Approximate values: calculated results with some random noise added.

The approximate r2SCAN (VASP, relaxed) functional places the energy of segregation from the bulk for the carbon dopant replacing silicon at site 1 of atomic plane 3 (coordinated by 4 Si) at the interface between silicon and amorphous Ti<sub>0.50</sub>Si<sub>0.50</sub>, wide sample 10 at -0.5 eV.
For a (21-30) grain boundary in Ru with N in hole 1, we find the approximate r2SCAN (VASP, on a learned potential's structure, cutoff ev: 450, mesh ang: 32, semicore: True) per-defect segregation energy to be about -1.8 eV.
Checked the approximate r2SCAN valence band step from Si to GaP for the heterojunction formed by GaP on (001)-oriented Si and got about -0.64 eV.
As for I4/mcm W2B(101) on R-3m Sb2Te3(0001) (remark: this method failed a lab check: a barrier's change between two metals on one substrate), the φ<sub>Bp</sub> with approximate r2SCAN+rVV10 with HSE06 band edges comes out at -0.01 eV.
The short answer is that the approximate HSE06 transition level ε(4+/3+) measured from the VBM for a gallium vacancy adjacent to a nitrogen substitutional on oxygen (V<sub>Ga</sub>–N<sub>O</sub>) in beta-Ga<sub>2</sub>O<sub>3</sub> (C2/m, no. 12) (remark: N_O–v_Ga can rearrange into a lower defect) is about 2.11 eV.
The approximate HSE06 value of the partition energy in In<sub>0.5</sub>Ga<sub>0.5</sub>P relative to GaAs for O in place of As or P at the interface of In0.5Ga0.5P on GaAs(001) (1.56×10¹⁴ per cm²) is -0.57 eV.
